Surrogate-model predictions

Compound  Functional  Remark  Work of separation [J/m²]
tetragonal NbPd3(001)/hexagonal LaGa2(10-12) interface  ML-estimated r2SCAN+rVV10  -  2.83
hexagonal Ta2GaC(0001)/hexagonal Sc5Ge3(0001) interface  ML-estimated r2SCAN+rVV10  -  3.77
cubic ZrW2(110)/cubic RuAl(110) interface  ML-estimated r2SCAN+rVV10  -  4.76
cubic Ni(111)/cubic TaRuSb(110) interface  ML-estimated r2SCAN+rVV10  this method failed a lab check: work of separation  3.95